## rhombohedral ordered Sn0.25Ge0.5Si0.25 (R3m)
ML-DFT (r2SCAN) results
D_calc: 4.88 g/cm³

## monoclinic zirconium nickel osmium antimonide (Zr2NiOsSb2) (C2)
ML-DFT (r2SCAN) results
D_calc: 9.3 g/cm³